At the ML-r2SCAN+rVV10 with HSE06 band edges level, MAX-phase Ti2AlN (0001)/monoclinic vanadium pentoxide (001) (remark: this method failed a lab check) shows an n-type Schottky barrier height of 0.26 eV. According to ML-r2SCAN+rVV10 with HSE06 band edges, cubic V3Sn (110)/cubic magnesium aluminate (110), fit 2 (remark: this method failed a lab check) has an n-type Schottky barrier height of 2.72 eV. At the ML-r2SCAN+rVV10 with HSE06 band edges level, Pm-3m ScAl3(110) on I-42m Zr3GeO8(101), fit 2 (remark: this method failed a lab check) shows an n-type Schottky barrier height of 1.15 eV. At the ML-r2SCAN+rVV10 with HSE06 band edges level, Pm-3m ScPt(110) on P63/mmc Al5C3N(0001) (remark: this method failed a lab check) shows an n-type Schottky barrier height of 0.62 eV. At the ML-r2SCAN+rVV10 with HSE06 band edges level, cubic yttrium hexaboride (110)/cubic thallium bromide (110) (remark: this method failed a lab check) shows an n-type Schottky barrier height of -0.07 eV. At the ML-r2SCAN+rVV10 with HSE06 band edges level, orthorhombic dimolybdenum carbide (101)/cubic barium selenide (100), fit 2 (remark: this method failed a lab check) shows an n-type Schottky barrier height of 0.34 eV. According to ML-r2SCAN+rVV10 with HSE06 band edges, fcc copper (110)/rock-salt magnesium oxide (100) (remark: this method failed a lab check) has an n-type Schottky barrier height of 3.12 eV. According to ML-r2SCAN+rVV10 with HSE06 band edges, I4/mcm Mo5Si3(110) on I-42d CuInS2(101) (remark: this method failed a lab check) has an n-type Schottky barrier height of 0.27 eV.